ML-HSE gives BaMg2O3 [Immm] an ε_inf of 3.38.
ML-r²SCAN predicts that Ba3Ga8Ge4Te16 [R3] has a clamped-ion permittivity ε∞ computed with the r2SCAN functional of 9.8.
ML-r2SCAN and r2SCAN+rVV10 gives Sn3GeS7 [Imm2] an ε_inf of 7.04.
ML-HSE predicts that NaVCrBr2F9 [C2] has an ε_inf of 2.67.